Zr–Cu–Mo–B glass (46 at.% Zr, 17 at.% Cu, 9 at.% Mo and 28 at.% B) / ML-r2SCAN (remark: a learned potential made the glass) / average CN 11.4
amorphous As21Pb11Se68 / ML-r²SCAN+rVV10 (remark: a learned potential made the glass) / average CN 2.5
amorphous Co52Sr43Ta5 / ML-r2SCAN (remark: a learned potential made the glass) / average CN 10.7
amorphous Mg–B–H (19 at.% Mg, 67 at.% B and 14 at.% H, 1.886 g/cc) / ML-r²SCAN+rVV10 (remark: a learned potential made the glass; the potential biases the coordination) / average CN 6.0
amorphous Ge–As–Te–Se (23 at.% Ge, 12 at.% As, 45 at.% Te and 20 at.% Se) / ML-r²SCAN+rVV10 (remark: a learned potential made the glass) / average CN 2.6
amorphous SiBCH (atomic ratio Si:B:C:H = 16:48:18:18, 1.914 g/cc) / ML-r²SCAN+rVV10 (remark: a learned potential made the glass; the potential biases the coordination) / average CN 4.5
Ni–Fe–B glass (46 at.% Ni, 20 at.% Fe and 34 at.% B) / ML-r2SCAN (remark: a learned potential made the glass) / average CN 11.7
Ti–Nb–Ta glass (72 at.% Ti, 17 at.% Nb and 11 at.% Ta) / ML-r2SCAN (remark: a learned potential made the glass) / average CN 12.2
amorphous Ge–Sb–Se (7 at.% Ge, 30 at.% Sb and 63 at.% Se) / ML-r²SCAN+rVV10 (remark: a learned potential made the glass) / average CN 2.5
amorphous Fe35B38Co27 / ML-r2SCAN (remark: a learned potential made the glass) / average CN 11.7
amorphous Sb–Te–Se (35 at.% Sb, 26 at.% Te and 39 at.% Se) / ML-r²SCAN+rVV10 (remark: a learned potential made the glass) / average CN 2.6
amorphous P–Te (81 at.% P and 19 at.% Te) / ML-r²SCAN+rVV10 (remark: a learned potential made the glass) / average CN 2.9
amorphous Fe65Ba17Al18 / ML-r2SCAN (remark: a learned potential made the glass) / average CN 11.2
amorphous Nb–Si–Te (36 at.% Nb, 13 at.% Si and 51 at.% Te) / ML-r2SCAN (remark: a learned potential made the glass) / average CN 5.8
amorphous Ga–Si–Se (4 at.% Ga, 22 at.% Si and 74 at.% Se) / ML-r²SCAN+rVV10 (remark: a learned potential made the glass) / average CN 2.5
amorphous Ge21Sb15Te31S33 / ML-r²SCAN+rVV10 (remark: a learned potential made the glass) / average CN 2.6
amorphous Ni75B10Zr15 / ML-r2SCAN (remark: a learned potential made the glass) / average CN 11.9
amorphous C₀.₅₈H₀.₃Si₀.₁₂ (1.977 g/cc) / ML-r²SCAN+rVV10 (remark: a learned potential made the glass; the potential biases the coordination) / average CN 3.4
amorphous Zr–Mg–Te–Se (27 at.% Zr, 7 at.% Mg, 25 at.% Te and 41 at.% Se) / ML-r²SCAN+rVV10 (remark: a learned potential made the glass) / average CN 4.4
amorphous Ge–Se–S (35 at.% Ge, 53 at.% Se and 12 at.% S) / ML-r²SCAN+rVV10 (remark: a learned potential made the glass) / average CN 2.7
amorphous Zr–Ca–C–N (20 at.% Zr, 12 at.% Ca, 10 at.% C and 58 at.% N) / ML-r2SCAN (remark: a learned potential made the glass) / average CN 7.0
amorphous Ga–As–Sb (38 at.% Ga, 42 at.% As and 20 at.% Sb) / ML-r²SCAN+rVV10 (remark: a learned potential made the glass) / average CN 3.9
amorphous In–As–Se (9 at.% In, 27 at.% As and 64 at.% Se) / ML-r²SCAN+rVV10 (remark: a learned potential made the glass) / average CN 2.6
amorphous Ge46Sb9Se33Te12 / ML-r²SCAN+rVV10 (remark: a learned potential made the glass) / average CN 3.0